According to ML-r2SCAN, against HSE06's band edges, K(Ra) in Ra₃Te₂O₉ in P6₃/mmc has a depth ΔE of the deepest defect level from the closer of E_c and E_v of 0.86 eV.
At the ML-r2SCAN meta-GGA level, CuV₄Sr₂Sb₃ in P4̄m2 shows an interband ε_2 at 2 eV of 13.3.
According to ML-r2SCAN+rVV10, AgLi₄I₅ in Pna2₁ has a mass per unit volume of 4.00 g/cm3.
At the ML-r2SCAN+rVV10 level, FrNaAg2O2 in P-3m1 shows a m_n* parallel to the (001) plane of 0.57 mₑ.
According to ML-r2SCAN+rVV10, I4mm Pb2ZrTiO6(110) [perovskite (100)] on P-3m1 CaMg2N2(0001) has a shortest interfacial contact distance of 1.94 Å.
At the ML-r2SCAN with spin–orbit coupling level, Cs₆SeS₂ in I4/mmm shows a k-linear conduction-band spin-splitting coefficient of 0.0000 eV Å.
At the ML-r2SCAN meta-GGA level, Ba7Cd4Sn3 in P-62m shows a daylight transmittance of a 10 nm film of 31.9 %.
At the ML-r2SCAN meta-GGA level, PdAuY2 in P-3m1 shows an elastic constant C44 of 29.0 GPa.
According to ML-r2SCAN+rVV10, AgMgPrSr₃Se₆S₆ in Cm has a mean vibrational frequency of 157 cm^-1.
According to ML-r2SCAN meta-GGA, Ag₃Sc₅ in P6₃/mcm has an unscreened intraband plasma energy of 2.04 eV.
At the ML-r2SCAN meta-GGA level, RbCsO₆ in F4̄3m shows a κ_L,min of 0.430 W/mK.
According to ML-r2SCAN+rVV10, Ga₂BaSe₂S₂ in Cccm has a heat capacity per unit mass at constant volume and 298 K of 0.326 kJ/(kg K).
At the ML-r2SCAN meta-GGA level, CuGa₈Zn₈Mg₇Ca₄ in I4mm shows a dielectric loss factor ε″ at 633 nm wavelength of 21.8.
According to ML-r2SCAN meta-GGA, GaAuHfMg in P4mm has a percentage of solar radiation absorbed by an opaque slab of 37.1 %.
According to ML-r2SCAN meta-GGA, Mg4Co3Ni14RhAu in Cmmm has an interband ε_2 at 1.25 eV of 37.9.
According to ML-r2SCANh, ReNb₁₀AlBa₈Tl₄Te₄₀ in P4/m has a mass per unit volume of 6.07 g/cm3.